These calculated values have been blurred a little, so none is exact

- ferroelectric orthorhombic HfO2, interstitial H neighboring a substitutional La impurity at the Hf site: approximate HSE06 (remark: the host may rearrange around La_Hf–H_i(+2); the host may rearrange around La_Hf(+1)) E_bind (La_Hf⁺ + H_i⁺ ⇌ (La_Hf-H_i)²⁺, > 0 is attractive) -0.16 eV
- wurtzite GaN, substitutional O impurity at the N site neighboring a substitutional Li impurity at the Ga site: approximate HSE06 E_bind (Li_Ga⁻ + O_N⁺ ⇌ (Li_Ga-O_N)⁰, > 0 is attractive) 1.46 eV
- 3C-SiC (space group F-43m), substitutional B impurity at the Si site neighboring a substitutional Al impurity at the Si site: approximate HSE06 E_bind (Al_Si⁻ + B_Si⁰ ⇌ (Al_Si-B_Si)⁻, > 0 is attractive) -0.02 eV
- alpha-Al2O3 (space group R-3c), vacant Al site neighboring a substitutional Ga impurity at the Al site: approximate HSE06 (remark: Ga_Al–v_Al can rearrange into a lower defect; v_Al can rearrange into a lower defect) E_bind (Ga_Al⁰ + Va_Al³⁻ ⇌ (Ga_Al-Va_Al)³⁻, > 0 is attractive) 0.18 eV